Crystal  Symmetry  Functional  Remark  Result
(Hf0.57Ge0.43)O2 glass  -  ML-r²SCAN+rVV10  a learned potential made the glass  E 107 GPa
YAu on Si(110), with segregated Al  -  ML-r²SCAN with HSE06 band edges  this method failed a lab check  electron Schottky barrier 0.48 eV
Ce4AsS3  I4/mmm  ML-r²SCAN+rVV10  -  rigidity modulus 46.7 GPa
Zn2HgCdS4  Cc  ML-r²SCAN and r²SCAN+rVV10  -  high-frequency dielectric constant 6.12